GaAs0.125P0.875/Si0.125Ge0.875 grown on AlAs(001) | ML-HSE06 + SOC (remark: this method failed a lab check) | electron barrier from the first layer into the second: -0.01 eV
amorphous Ba0.6Sn0.4O1.4/gallium nitride heterojunction | ML-r²SCAN with hybrid band edges (remark: a learned potential made the glass; this method failed a lab check) | electron barrier: 0.35 eV
triclinic TaNbO5 (P-1), (001) face, from the bulk band edges | ML-r2SCAN meta-GGA | ionization potential: 8.63 eV
monoclinic Ga5As3S3 (P21) | ML-r²SCAN+rVV10 | predicted band gap: 1.55 eV
monoclinic strontium dialuminate (001)/monoclinic zirconium triselenide (001) stack | ML-r²SCAN+rVV10 with HSE06 band edges | valence offset (film less substrate): -1.24 eV
monoclinic Ba2CaO3 (C2/c) | ML-r2SCAN meta-GGA | mean lattice thermal conductivity with one isotope of each element at 300 K by the Boltzmann equation in r2SCAN: 1.90 W/(m K)
ZrPTeS glass (atomic ratio Zr:P:Te:S = 20:64:8:8) | ML-r²SCAN+rVV10 (remark: a learned potential made the glass) | formation energy: -0.52 eV/atom
cubic Al8SbAs7 (F-43m), (110) face | ML-r²SCAN+rVV10 | ionization potential: 5.49 eV
amorphous Al57Y27Sb16 oxide | an ML model of a learned potential | density: 3.97 g/cm³
orthorhombic TmAgSe2 (P212121), C-for-Se substitution | ML-HSE06 hybrid DFT (remark: further charges may be stable; 4f levels left out) | transition level above valence band (0/-1): 0.46 eV
monoclinic KSbP2Se6 (P21) | ML-QSGW | predicted band gap: 3.13 eV
SrZnAl2S5 (I4/mcm), Li on Zn's site | ML-DD-RSH-CAM (remark: further charges may be stable) | transition level above valence band (0/-1): 0.88 eV
AuSiTeSe glass (atomic ratio Au:Si:Te:Se = 5:25:27:43) | ML-r²SCAN+rVV10 (remark: a learned potential made the glass) | density: 4.21 g/cm³
CdS0.375Se0.5625Te0.0625/MgS0.125Se0.625Te0.25 grown on InP(001) | ML-HSE06 + SOC (remark: this method failed a lab check) | electron barrier from the first layer into the second: 1.30 eV
SiAsTeSe glass (atomic ratio Si:As:Te:Se = 15:22:30:33) | ML-r²SCAN+D3 (remark: a learned potential made the glass) | formation energy: -0.08 eV/atom
monoclinic As3SbSe6 (P21/m), (001) face | ML-r²SCAN+rVV10 | surface energy: 0.21 J/m2